Properties predicted by machine learning for real and hypothetical materials (not simulated directly)

| compound | theory | unrelaxed work of separation [J/m²] |
|---|---|---|
| NiAl (110)/single-layer HfS2 contact | ML-r2SCAN+rVV10 | 0.57 |
| Rh (110)/single-layer Bi2Te3 contact | ML-r2SCAN+rVV10 | 3.25 |
| monolayer HfSe2 on Mo(111) | ML-r2SCAN+rVV10 | 1.67 |
| Sb (01-12)/single-layer SnO contact | ML-r2SCAN+rVV10 | 0.30 |
| Ag (110)/single-layer WSi2N4 contact | ML-r2SCAN+rVV10 | 0.43 |
| ZrSiSe/single-layer ZrS3 contact | ML-r2SCAN+rVV10 | 0.30 |
| Ni (100)/single-layer PdS2 contact | ML-r2SCAN+rVV10 | 2.70 |
| TiSe2/single-layer ZrSe2 contact | ML-r2SCAN+rVV10 | 0.25 |
| monolayer HfSe2 on NiAl(110) | ML-r2SCAN+rVV10 | 0.50 |
| Pb (111)/single-layer arsenene contact | ML-r2SCAN+rVV10 | 0.41 |
| Hf (10-10)/single-layer Sb2Te3 contact | ML-r2SCAN+rVV10 | 4.42 |
| NiAl (110)/single-layer GeSe contact | ML-r2SCAN+rVV10 | 1.50 |